Estimated by a model fitted to DFT

wurtzite GaN in P63mc, Re on Ga's site next to S on N's site
functional: surrogate hybrid DFT (HSE06)
E_bind (positive if bound) for neutral pair from neutral constituents: 1.19 eV